monolayer WSi2N4 on Td-WTe2 by ML-r²SCAN+rVV10 => ideal work of separation (unrelaxed) 0.27 J/m²
monolayer GaTe on AuIn2(111) by ML-r²SCAN+rVV10 => ideal work of separation (unrelaxed) 0.33 J/m²
Re(0001)/single-layer PbI2 by ML-r²SCAN+rVV10 => ideal work of separation (unrelaxed) 0.68 J/m²
Mo(100)/single-layer MoTe2 by ML-r²SCAN+rVV10 => ideal work of separation (unrelaxed) 2.05 J/m²
NiAl(110)/single-layer BiOI by ML-r²SCAN+rVV10 => ideal work of separation (unrelaxed) 0.29 J/m²
RuO2(110)/single-layer InSe by ML-r²SCAN+rVV10 => ideal work of separation (unrelaxed) 0.35 J/m²
Sn(100)/single-layer BiOI by ML-r²SCAN+rVV10 => ideal work of separation (unrelaxed) 0.30 J/m²
1T-TaSe2/single-layer GeS by ML-r²SCAN+rVV10 => ideal work of separation (unrelaxed) 0.32 J/m²
In(101)/single-layer WSe2 by ML-r²SCAN+rVV10 => ideal work of separation (unrelaxed) 0.39 J/m²
Bi(0001)/single-layer GeS by ML-r²SCAN+rVV10 => ideal work of separation (unrelaxed) 0.36 J/m²
ZrSiSe/single-layer InSe by ML-r²SCAN+rVV10 => ideal work of separation (unrelaxed) 0.28 J/m²
HfN(100)/single-layer ZrS2 by ML-r²SCAN+rVV10 => ideal work of separation (unrelaxed) 2.18 J/m²
Ag(100)/single-layer PdSe2 by ML-r²SCAN+rVV10 => ideal work of separation (unrelaxed) 1.00 J/m²
Cd(10-10)/single-layer SnS2 by ML-r²SCAN+rVV10 => ideal work of separation (unrelaxed) 0.50 J/m²
TiS2/single-layer MoSSe (Se side down) by ML-r²SCAN+rVV10 => ideal work of separation (unrelaxed) 0.30 J/m²
monolayer ZrS2 on Pd(111) by ML-r²SCAN+rVV10 => ideal work of separation (unrelaxed) 1.60 J/m²